Approximate values from a learned model:

We ran ML-r2SCAN+rVV10 on the AuI bilayer (remark: this method failed a lab check) and found that its interfacial work of separation is 0.262 J/m2.